Machine-learning estimates, not calculations

{"formula": "hafnon, HfSiO4", "case": "Te on O's site next to interstitial H", "xc": "ML-predicted HSE06", "binding energy of the pair in charge state +1 [eV]": 0.55}
{"formula": "alpha-quartz GeO2", "case": "Be on Ge's site next to Hf on Ge's site", "xc": "ML-HSE06", "binding energy (positive if they attract) (Be_Ge(-1) + Hf_Ge(0) → Be_Ge–Hf_Ge(-1)) [eV]": 0.56}
{"formula": "α-quartz SiO2", "sg": "P3221", "case": "interstitial Li next to interstitial O", "xc": "surrogate HSE06", "remark": "shallow levels aren't counted", "thermodynamic +1/0 level above the valence band [eV]": 2.7}
{"formula": "ferroelectric orthorhombic HfO2", "case": "Se_O-V_O complex", "xc": "ML-predicted HSE06", "remark": "shallow levels aren't counted", "(+6/+4) level measured from the valence band maximum [eV]": 0.51}